Estimates, from a fitted model

Columns: ML-estimated band gap [electronvolts]; ML-estimated bulk modulus K [GPa]; ML-estimated formation enthalpy [eV per atom]
Ba4LiGa5Se11.4O0.6: 2.65, 36.1, -1.48
Eu$_{4}$Sn(SO)$_{4}$: 1.58, 97, -2.51
Rb₁.₈Cs₀.₂WBr₆: 1.42, 12.9, -1.30
Sr$_{2}$MoO$_{5}$ (C2/m, #12): 3.56, 69, -2.81
NaInFe$_{4}$F$_{16}$: 3.63, 41.6, -2.61
Rb$_{3}$AlO$_{3}$ (C2/m, #12): 4.27, 43.4, -2.25
Mg$_{0.1}$Ca$_{0.9}$S: 4.41, 64, -2.40
Ta$_{0.6}$NiV$_{1.4}$Se$_{4}$ (C2/m, #12): 0.17, 77, -0.77